Rough figures, taken from calculations and perturbed at random

compound & space group & system & method & remark & result \\
\hline
baddeleyite (zirconia) & - & lanthanum-vacancy pair (La$_{\mathrm{Zr}}$–V$_{\mathrm{O}}$) & approximate HSE06 & - & transition level above valence band (+1/0) 3.75 eV \\
orthorhombic HfO$_2$ (hafnium oxide) & Pca2$_1$, no. 29 & lanthanum-nitrogen pair (La$_{\mathrm{Hf}}$–N$_{\mathrm{O}}$) & approximate HSE06 & - & transition level above valence band (+1/0) 1.82 eV \\
Si (silicon) & - & fluorine-hydrogen pair (F$_{\mathrm{i}}$–H$_{\mathrm{i}}$) & approximate HSE06 & - & binding energy (positive if they attract) (Fermi level at the conduction band's bottom) 0.53 eV \\
AlN (aluminum nitride) & - & carbon-vacancy pair (C$_{\mathrm{N}}$–V$_{\mathrm{Al}}$) & approximate HSE06 & C_N–v_Al(-4) may not be converged; C_N–v_Al can rearrange into a lower defect & transition level above valence band (-3/-4) 4.48 eV \\
corundum (alumina) & - & lanthanum-zirconium pair (La$_{\mathrm{Al}}$–Zr$_{\mathrm{Al}}$) & approximate HSE06 & - & binding energy (positive if they attract) (La_Al(0) + Zr_Al(0) → La_Al–Zr_Al(0)) 0.21 eV \\
4H-silicon carbide & - & gallium-magnesium pair (Ga$_{\mathrm{Si}}$–Mg$_{\mathrm{Si}}$) & approximate HSE06 & - & transition level below conduction band (0/-1) 2.7 eV \\
GaN (gallium nitride) & - & silicon-fluorine pair (Si$_{\mathrm{Ga}}$–F$_{\mathrm{i}}$) & approximate HSE06 & Si_Ga–F_i(+2) can rearrange into a lower defect; F_i can rearrange into a lower defect & binding energy (positive if they attract) (Si_Ga(+1) + F_i(+1) → Si_Ga–F_i(+2)) -0.47 eV \\